Learned estimates of DFT results for possibly hypothetical materials (not first-principles results):

| Crystal | Functional | Remark | φBn [eV] |
|---|---|---|---|
| P-3m1 Ti2O(01-11) on Cmcm InVO4(001) | ML-r2SCAN+rVV10 with HSE06 band edges | this method failed a lab check | 0.79 |
| ZrTe(11-20) [P-6m2] on an In2O3(110) [Ia-3] substrate | ML-r2SCAN+rVV10 with HSE06 band edges | this method failed a lab check | -0.47 |
| MnSb(10-10) [P6_3/mmc] on a MgTa2O6(101) [P4_2/mnm] substrate | ML-r2SCAN+rVV10 with HSE06 band edges | this method failed a lab check | 0.75 |
| MoO2(100) [P4_2/mnm] on an AcBr3(10-10) [P6_3/m] substrate | ML-r2SCAN+rVV10 with HSE06 band edges | this method failed a lab check | 3.24 |
| Ni3P(110) [I-4] on a LaCuOSe(100) [P4/nmm] substrate | ML-r2SCAN+rVV10 with HSE06 band edges | this method failed a lab check | 1.76 |
| LaPd3(100) [Pm-3m] on a BaZnF4(110) [Cmc2_1] substrate, coincidence cell 2 | ML-r2SCAN+rVV10 with HSE06 band edges | this method failed a lab check | 1.90 |
| HfB2(0001) [P6/mmm] on a BeO(10-10) [P6_3mc] substrate | ML-r2SCAN+rVV10 with HSE06 band edges | this method failed a lab check | 4.64 |
| V2AlC(10-10) [P6_3/mmc] on a GeSb2Te4(0001) [R-3m] substrate | ML-r2SCAN+rVV10 with HSE06 band edges | this method failed a lab check | -0.08 |
| P42/mnm IrO2(100) on C2/c NdB3O6(10-1) | ML-r2SCAN+rVV10 with HSE06 band edges | this method failed a lab check; 4f levels left out | 4.76 |
| Co(10-11) [P6_3/mmc] on a BaMg2Sb2(10-11) [P-3m1] substrate | ML-r2SCAN+rVV10 with HSE06 band edges | this method failed a lab check | 0.26 |
| P63/mcm Ti5Si3(0001) on P-3m1 SnS2(0001) | ML-r2SCAN+rVV10 with HSE06 band edges | this method failed a lab check | 0.55 |
| RuO2(100) [P4_2/mnm] on a HfO2(110) [P4_2/mnm] substrate, coincidence cell 4 | ML-r2SCAN+rVV10 with HSE06 band edges | this method failed a lab check | 3.34 |